Estimates, from a fitted model

For each compound: ML-estimated band gap [electronvolts]; ML-estimated bulk modulus [GPa]; ML-estimated formation energy [eV/atom]; ML-estimated high-frequency dielectric constant; ML-estimated Debye temperature [kelvin]
InS0.05As0.95 = 0.53 59 -0.29 11.7 238
Lu3Si5N9O = 4.19 187 -1.75 4.64 584
Cu3NbS3.93Se0.07 = 2.57 43.1 -0.71 5.6 289
Ba1.724H2.447Br0.3Cl0.7 = 3.22 30.1 -1.29 3.85 237
Cu2Sn0.33Ge0.67S3 (Cc) = 1.40 76 -0.40 9.0 313
Sr2W0.9Mo0.1O5 = 3.75 94 -2.90 4.04 381
Sn0.64Mn0.36S = 1.22 40.5 -0.65 11.6 238
InAgGeSe4 = 1.69 33.8 -0.43 7.4 187
Li2CdSiSe4 (Pc) = 2.85 42.1 -0.98 5.1 234
RuS1.44O0.48 = 1.37 197 -0.78 12.4 506
CsNd2CuO0.01Se3.99 = 1.56 43.9 -1.72 6.2 204
Tb10S14O = 2.58 88 -2.47 6.7 290
Ag2Bi0.6La0.4O3 = 1.33 88 -1.03 6.2 222
Nd2TeSe2 = 1.75 54 -2.03 8.3 210
BaYbSi4N7 = 3.47 177 -1.52 4.59 628
RbNaTe = 2.64 17.3 -1.16 3.95 165
Cs4NiPb3IF11 = 3.47 27.4 -2.47 2.82 175
PtI2 = 1.66 21.7 -0.16 7.9 120
K0.98Li0.02Zn4As3 (R-3m) = 0.98 38.8 -0.37 10.7 233
Cd0.7Zn0.3Al2Se4 = 3.07 45.0 -0.99 5.6 251
CuScSe4 = 0.91 56 -0.88 11.0 247
Zn1.06Cu2.07Si0.02Ge0.86Se4S0.08 = 1.39 68 -0.45 8.8 267
GdDyO3 = 5.62 147 -3.84 4.12 397
CsIn7Se11 = 1.82 26.7 -0.73 6.3 169